Surrogate-model predictions

compound, method, remark, result
NiSb2(010)/Bi2SiO5(110) junction, surrogate r2SCAN+rVV10, this method failed a lab check: work of separation, interface separation energy 0.84 J m-2
Li(100)/RuAl(110) junction, surrogate r2SCAN+rVV10, -, interface separation energy 2.28 J m-2
CaHCl(001)/hexagonal Si3N4(10-10) junction, surrogate r2SCAN+rVV10, -, interface separation energy 0.46 J m-2
Rb2PbCl6(111)/KDyS2(0001) junction, surrogate r2SCAN+rVV10, -, interface separation energy 0.52 J m-2
Pbcn Mo2C(101) on I4/mmm Th2N2Te(101), surrogate r2SCAN+rVV10, this method failed a lab check: work of separation, interface separation energy 2.21 J m-2
Mo2B(001)/BiOI(001) junction, surrogate r2SCAN+rVV10, this method failed a lab check: work of separation, interface separation energy 1.08 J m-2
Ni3Sn4(20-1)/cubic HfO2(111) junction, surrogate r2SCAN+rVV10, this method failed a lab check: work of separation, interface separation energy 0.58 J m-2
WC(10-10)/AuSn(10-11) junction, surrogate r2SCAN+rVV10, -, interface separation energy 2.18 J m-2
YbIn(110)/NaCl(100) junction, surrogate r2SCAN+rVV10, this method failed a lab check: work of separation, interface separation energy 0.36 J m-2
Fm-3m Cu(111) on R-3m NaHF2(01-12), surrogate r2SCAN+rVV10, this method failed a lab check: work of separation, interface separation energy 0.3 J m-2
Ni(001)/Li2O(110) interface, surrogate r2SCAN+rVV10, this method failed a lab check: a work of adhesion's change between two substrates, work of interfacial separation per unit area 1.42 J m-2
Fd-3m LaMg2(100) on Fm-3m Co2FeAl(100), surrogate r2SCAN+rVV10, -, interface separation energy 3.14 J m-2
TiB2(10-12)/cubic CuI(110) junction, surrogate r2SCAN+rVV10, this method failed a lab check: work of separation, interface separation energy 1.72 J m-2
HfPdSn(100)/BaHCl(001) junction, surrogate r2SCAN+rVV10, -, interface separation energy 0.97 J m-2
K2S3(010)/TmN(100) junction, surrogate r2SCAN+rVV10, -, interface separation energy 0.62 J m-2
WS2(0001)/Ge2Sb2Te5(0001) junction, surrogate r2SCAN+rVV10, -, interface separation energy 0.27 J m-2
CdSnP2(110)/ZnGeAs2(110) junction, surrogate r2SCAN+rVV10, -, interface separation energy 1.64 J m-2
AgMg(110)/MoB(110) interface, surrogate r2SCAN+rVV10, "this method has passed no lab check, and failed one on pairs that react", work of interfacial separation per unit area 2.48 J m-2
YB2(11-20)/Hf5Te4(110) junction, surrogate r2SCAN+rVV10, -, interface separation energy 1.72 J m-2
P-4m2 Si3Ge(112) [diamond structure (110)] on Pbcn CaNb2O6(100), surrogate r2SCAN+rVV10, -, interface separation energy 0.42 J m-2
FeCo(110)/Fe3O4(110) junction, surrogate r2SCAN+rVV10, -, interface separation energy 2.94 J m-2
Fd-3m ZnFe2O4(111) on Pbam Ca2SnO4(010), surrogate r2SCAN+rVV10, -, interface separation energy 1.95 J m-2
NbRu(101)/LaBi(100) junction, surrogate r2SCAN+rVV10, -, interface separation energy 2.23 J m-2
PtGeSe(010)/NiO(100) junction, surrogate r2SCAN+rVV10, -, interface separation energy 1 J m-2
Ru(10-11)/LaGa2(10-11) junction, surrogate r2SCAN+rVV10, -, interface separation energy 3.31 J m-2
Li(110)/β-W(110) junction, surrogate r2SCAN+rVV10, -, interface separation energy 2.4 J m-2
cubic GeTe(110)/Ge(100) junction, surrogate r2SCAN+rVV10, -, interface separation energy 1.38 J m-2
Pa(110)/CaZn2As2(0001) junction, surrogate r2SCAN+rVV10, this method failed a lab check: work of separation, interface separation energy 2.3 J m-2
NiMnSb(110)/VH2(110) junction, surrogate r2SCAN+rVV10, -, interface separation energy 2.63 J m-2
P-3m1 BaMg2P2(10-11) on I4/mmm Ba3In2O6(001), surrogate r2SCAN+rVV10, -, interface separation energy 1.22 J m-2
ThSe(100)/SrCaSi(100) junction, surrogate r2SCAN+rVV10, this method failed a lab check: work of separation, interface separation energy 0.62 J m-2
SrSn2As2(0001)/BaMg2Bi2(0001) junction, surrogate r2SCAN+rVV10, this method failed a lab check: work of separation, interface separation energy 0.45 J m-2